Estimated by a model fitted to DFT

| Compound | Theory | Remark | Interfacial work of separation [J/m²] |
|---|---|---|---|
| F-43m NbFeSb(100) on P4/nmm BiOF(001) | surrogate r2SCAN+rVV10 | - | 0.94 |
| C2/c LuNbO4(22-1) on a P4/nmm BiOF(001) substrate | surrogate r2SCAN+rVV10 | - | 1.11 |
| Fd-3m Bi2Sn2O7(110) on F-43m CdS(110) | surrogate r2SCAN+rVV10 | - | 0.46 |
| B-terminated ScB2(0001)–Cu(111) interface | surrogate r2SCAN+rVV10 | this method has passed no lab check, and failed one on pairs that react | 4.21 |
| Pm-3n Nb3Pt(111) on a P42/nmc HfO2(101) substrate | surrogate r2SCAN+rVV10 | this method failed a lab check: work of separation | 2.35 |
| Pm-3m SmRh(110) on a Fd-3m ZrW2(110) substrate | surrogate r2SCAN+rVV10 | - | 3.9 |
| Fd-3m MgAl2O4(110) on a F-43m LiAlGe(110) substrate | surrogate r2SCAN+rVV10 | - | 1.57 |
| Cmc21 Rb2Se3(110) on a P21/m PbTi3O7(001) substrate | surrogate r2SCAN+rVV10 | - | 0.72 |
| Im-3m Nb(110) on F-43m AlSb(100) | surrogate r2SCAN+rVV10 | this method failed a lab check: work of separation | 2.48 |
| Fd-3m YRh2(100) on P21/m HfS3(001) | surrogate r2SCAN+rVV10 | this method failed a lab check: work of separation | 1.77 |
| I41md NbAs(101) on an I-42m Cu2CdSiTe4(001) substrate | surrogate r2SCAN+rVV10 | this method failed a lab check: work of separation | 1.2 |
| Fm-3m Mg2Si(110) on a Pnnm CaBr2(010) substrate | surrogate r2SCAN+rVV10 | - | 0.85 |